Estimated by a model fitted to DFT

low quartz (SiO2), Cr_i–H_i
functional: estimated HSE
Eb (positive if bound) for neutral defects: 2.68 eV

HfZrO4 (space group Pc, monoclinic), F_O–P_Hf, ordered alloy
functional: surrogate HSE
Eb (positive if bound) for neutral defects: 1.82 eV

cubic InP (space group F-43m, cubic), Sn_In–Cu_i
functional: ML-predicted HSE
remark: shallow levels aren't counted
transition level ε(+/2+) measured down from the CBM: 0.03 eV

wurtzite GaN, Cu hopping between interstitial positions, charge state +2
functional: ML-HSE
migration barrier: 0.85 eV

baddeleyite-type HfO2, N_i–N_i
functional: estimated HSE
Eb (positive if bound) for N_i^{0} + N_i^{0} ⇌ (N_i–N_i)^{0}: 1.87 eV

quartz-type GeO2, B_Ge–Y_Ge
functional: ML-predicted HSE
remark: shallow levels aren't counted
transition level ε(0/+) measured from the VBM: 1.3 eV

c-Si, substitutional Bi atom adjacent to an interstitial vanadium atom
functional: estimated HSE
remark: shallow levels aren't counted
transition level ε(0/+) measured down from the CBM: 0.33 eV

zinc-blende GaAs, vanadium hopping between interstitial positions, charge state +3
functional: estimated r²SCAN
migration barrier: 1.27 eV

monoclinic Ga2O3, Mo_Ga–K_i
functional: ML-predicted HSE
Eb (positive if bound) for neutral defects: 0.11 eV

alpha-Al2O3 (space group R-3c), Be on Al's site next to F on O's site
functional: ML-predicted HSE
remark: shallow levels aren't counted
transition level ε(0/+) measured from the VBM: 0.64 eV

C (space group Fd-3m, cubic), Ge_C–Li_i
functional: estimated HSE
Eb (positive if bound) for neutral defects: 0.67 eV

fluorite-type NiSi2, migration of the Br_Si–V_Si pair
functional: ML-estimated r²SCAN
migration barrier: 1.56 eV

C-type Sc2O3, Sr_Sc–Zr_Sc
functional: ML-HSE
Eb (positive if bound) for EF at midgap: 0.31 eV

diamond-cubic Ge (space group Fd-3m), Ni on Ge's site next to interstitial Cu
functional: ML-estimated HSE
remark: shallow levels aren't counted
transition level ε(-/+) measured from the VBM: 0.14 eV

4H-SiC, Ti hopping between interstitial positions, charge state +1
functional: ML-predicted HSE
migration barrier: 2.94 eV

wurtzite AlN, C_N–N_i
functional: estimated HSE
Eb (positive if bound) for C_N^{0} + N_i^{+} ⇌ (C_N–N_i)^{+}: 2.27 eV